Neural-network predictions for known or invented materials (not simulated directly):

Ca₇O₂₄RaTi₈ in I4mm
functional: ML-HSE06 with spin-orbit coupling where it matters, over all directions
mean electron mass: 0.79 m_e

amorphous Al53Co23Bi15La9 oxide
functional: ML-r2SCAN+rVV10
remark: a learned potential made the glass
formation energy: -2.72 eV/atom